A machine-learned model estimated all of the following values to approximate the stated functional; they are not calculations or measurements. Some random noise has been added.

According to estimated HSE06, the pair binding strength (energy by which the neutral pair lies below its separate neutral constituents) for silicon with Ca on the Si sublattice sitting right next to a substitutional La atom equals 3.09 eV.
Using estimated r2SCAN, we find that the segregation energy (energy change on moving the dopant from inside the semiconductor to its most stable interface site) for Ga on a host lattice site located at the Si(111)/Ti5Sn3 boundary (remark: an idealized interface) is -0.7 eV.
The predicted pair binding energy (energy of the isolated neutral defects minus that of the neutral pair) for Mg substituting for B next to one Si atom in place of a host N atom in cubic BN, using estimated HSE06, is 1.9 eV.
Within the estimated HSE06 approximation, the complex binding energy (sum of the two neutral formation energies minus that of the neutral pair) for a pair of adjacent defects in hexagonal La2O3 comprising a single La vacancy and Fe at an interstitial site takes the value 6.2 eV.
According to estimated HSE06, the defect-pair binding energy for the Cu_Ge substitutional defect with an interstitial Ni atom as its nearest neighbour in SiGe, ordered as zinc blende (the real alloy is random) (remark: all defects neutral) equals about 1.7 eV.
At the estimated r2SCAN+rVV10 level, the relaxed adhesion energy (work per area to split the interface, minimized over which surface keeps the impurity) for a film of Ni(111) on MgGa2O4(001) (spinel structure) with 1.2e15 atoms/cm² of Cl at the interface (remark: this method failed a lab check: a work of adhesion's change between two substrates) is 0.5 J/m².
Our estimated r2SCAN estimate of the segregation energy (dopant energy at the best interface site minus that inside the semiconductor) for substitutional Sn at the Si(110) face beneath a layer of RhSi (FeSi type) (remark: an idealized interface) is -0.60 eV.
Result for germanium containing substitutional Bi on the Ge site and the B interstitial as nearest neighbours, estimated HSE06 level, pairing energy (isolated neutral defects minus neutral pair, positive if bound): 0.32 eV.
We report the estimated r2SCAN interfacial segregation energy for an extra Ti atom between lattice sites at the Ge(001) face beneath a layer of PdGe (MnP type) (remark: an idealized interface) as about -2.2 eV.
The estimated r2SCAN value of the best-site segregation energy for a single N atom replacing Si at the interface that Si(001) forms with GdSi2 (remark: an idealized interface) is -2.5 eV.
Based on estimated HSE06, the neutral-state binding energy for the nearest-neighbour configuration of the Al_i defect and O at a site normally held by S in zinc-blende ZnS is estimated at 2.2 eV.
With the estimated HSE06 functional, the pair binding energy for the 1NN complex of substitutional Al on the Ge site with a single P atom replacing Si in SiGe (F-43m) (remark: all defects neutral) works out to about 2.07 eV.
